Formula  Method  Remark  Ideal work of separation with unrelaxed surfaces [J m-2]
amorphous ZrO2 covered by largely disordered Sc3V, interfacial oxygen 7 nm⁻²  ML-DFT-r2SCAN  a learned potential made the glass  4.08
amorphous Al2O3 covered by Nb3Tl  ML-DFT-r2SCAN  a learned potential made the glass  1.00
amorphous HfSiO4 covered by BaCd  ML-DFT-r2SCAN  a learned potential made the glass  2.05
Bi3Pd on amorphous ZrO2  ML-DFT-r2SCAN  a learned potential made the glass  0.14
Re3La on amorphous SiO2  ML-DFT-r2SCAN  a learned potential made the glass  2.02
amorphous Al2O3 covered by Cd3Ta  ML-DFT-r2SCAN  a learned potential made the glass  0.67
amorphous ZrO2 covered by Hf3V, interfacial oxygen 7 nm⁻²  ML-DFT-r2SCAN  a learned potential made the glass  3.52
amorphous ZrO2 covered by Pt3Y  ML-DFT-r2SCAN  a learned potential made the glass  2.55